We used a machine-learned model to estimate what the named method would give for every value below; these are not calculations or measurements. Some random noise has been added.

The binding energy (neutral pair from neutral constituents, positive if bound) that ML-HSE06 hybrid DFT assigns to the Zr_{Si}–Au_{Si} complex in silicon (Si) is about 1.16 eV.
The table lists the ML-HSE06 hybrid DFT pair binding energy (neutral defects, energy cost of separating the pair) for the C-S pair (Cᵢ–Sᵢ) in zinc-blende Si₀.₅Ge₀.₅ (ordered alloy phase) as 2.21 eV.
ML-HSE06 hybrid DFT predicts the total cluster binding energy for the vacancy-centred Sn4V cluster in Si-I (remark: all defects neutral) to be about 3.3 eV.
Based on ML-r2SCAN meta-GGA, the solute segregation energy (energy with the dopant at its preferred interface site less that with it in the semiconductor) for aluminum at an interstitial site where LaNi₃ (relaxed from COD 1539220) meets Si(111) (remark: an idealized interface) is estimated at -2.7 eV.
In the ML-HSE06 hybrid DFT description of a F–Te defect pair (F_{i}–Te_{As}) in cubic gallium monoarsenide, the E_bind for neutral defects (energy cost of separating the pair) is about 1.3 eV.
The ML-r2SCAN meta-GGA segregation energy per dopant atom for an interface between Be (hcp) and Ge(110) containing an extra sulfur atom between lattice sites (remark: an idealized interface) is about -1.7 eV.
Within the ML-r2SCAN+rVV10 approximation, the interfacial work of separation (both surfaces relaxed, impurity retained by the one that binds it more strongly) for the Rh(111)/PdCoO₂(011̄2) interface with magnesium at a dose of 8.7e14 cm^-2 (remark: this method has passed no lab check, and failed one on pairs that react) takes the value 1.7 J m⁻².
